Estimates only: a machine-learned model predicted what each named method would give, and no value below is a calculation or measurement. Some random noise has been added.

For an overlayer of Li(110) on TaN-ended ε-Fe2N-type Ta2N(-12-11) with Cl at a dose of 3.9e14 cm^-2 at the buried interface (remark: not checked against measurements), the relaxed work of separation expected from ML-predicted r2SCAN is 1.81 J/m2.
Turning to C on the Si sublattice in the first coordination shell of a single vanadium interstitial in silicon, the ML-predicted HSE06 binding energy (cost of moving the two defects far apart, all species neutral) amounts to 0.2 eV.
What does ML-predicted r2SCAN+rVV10 give for the film-substrate work of separation (including relaxation, with the impurity remaining on the surface where it is more stable) of the Cu(001)/N-ended TaN(0001) (tungsten carbide structure) junction incorporating 7.7e14 atoms/cm² of Cl (remark: this method has passed no lab check, and failed one on pairs that react)? about 0.48 J/m2.
ML-predicted r2SCAN puts the work of separation after relaxation for the Nb(110)/TiO2-ended cubic perovskite-type BaTiO3(001) junction incorporating 7.4e14 atoms/cm² of N (remark: not checked against measurements) at 2.01 J/m².
